# Properties predicted by machine learning for possibly hypothetical materials (not first-principles results)

ML-r2SCAN run on La0.51Si0.29Al0.2O0.875N0.514 glass (remark: a learned potential made the glass) finished: estimated bandgap energy with band tails included = 2.9 eV
ML-r²SCAN+rVV10 run on olivine Mn2GeS4 (remark: without LO-TO splitting) finished: maximum zone-center phonon frequency (no LO-TO splitting) = 413 1/cm
ML-r²SCAN+rVV10 run on YPd3(100)/TiN(100) interface (remark: this method failed a lab check) finished: separation work = 2.2 J/m2
an ML model of a dielectric-dependent hybrid + spin-orbit coupling run on β-AlxIn1−xGaO3 (x = 0.75)/β-AlGaO3 heterostructure, (010) orientation, at the in-plane lattice constant of β-Al1.5In0.5O3 (remark: this method failed a lab check) finished: valence-band edge of the first layer above that of the second layer = 0.0 eV
ML-r2SCAN run on crystalline ScAl deposited on a-Al2O3 (remark: a learned potential made the glass) finished: unrelaxed W_sep = 3.2 J/m2
ML-HSE06 run on MoO2(HVO4)·H2O in P21/m finished: clamped-ion dielectric permittivity ε(∞) = 3.5
ML-r²SCAN+U+rVV10 run on spinel MnRh2O4, (100) face finished: valence band maximum below the vacuum level = 4.4 eV
ML-r2SCAN run on Cu2GaSbO6 in Fm-3m, No. 225, (210) face finished: E_surf = 1.2 J/m2